Machine-learning estimates, not calculations

m-hafnium(IV) oxide, pair made of substitutional Fe on the Hf site and substitutional N on the O site (Fe_Hf–N_O); estimated HSE06 (remark: shallow levels aren't counted); transition level above valence band (-2/-3): 3.87 eV
wurtzite gallium mononitride, pair made of substitutional Be on the Ga site and substitutional Si on the N site (Be_Ga–Si_N); ML-predicted HSE06 (remark: shallow levels aren't counted); transition level above valence band (0/-1): 1.75 eV